Bi6GeSe10 [R-3m, rhombohedral]
functional: ML-r²SCAN
shear modulus G: 17.7 GPa

Ba2Si2HgPd2O10 [Fmm2]
functional: ML-r²SCAN
shear modulus G: 34.9 GPa